Learned estimates of DFT results for known or invented materials (not simulated directly).

Crystal	Theory	Remark	Valence-band offset (BaZr0.75Ti0.25O3 minus PbHfO3) [eV]
BaZr0.75Ti0.25O3–PbHfO3 heterointerface grown on CaSnO3(001)	an ML model of a dielectric-dependent hybrid+SOC	this method failed a lab check	-1.06